Surrogate-model predictions

According to ML-HSE06, Sc on Hf's site next to Si on Hf's site in polar orthorhombic HfO2 has a fixed-charge binding energy (q = -3) of -0.11 eV.
At the ML-estimated HSE06 level, P on Al's site next to interstitial Li in alpha-Al2O3 shows a E_B (neutral) of 2.99 eV.
At the ML-HSE06 level, the Ca_C–V_C complex in the +2 charge state in 4H-SiC shows a migration barrier of 4.2 eV.